Surrogate-model predictions

Task: estimate the ML-estimated DFT-HSE06 result for diffusion of the Cu_La-V_La complex in La₂O₃ (P-3m1, trigonal) (hexagonal, q = -4).
Answer: migration barrier 1.62 eV

Task: estimate the surrogate DFT-r2SCAN result for diffusion of the Sc_W-V_W complex in W (Im-3m, cubic) (bcc).
Answer: migration barrier 1.94 eV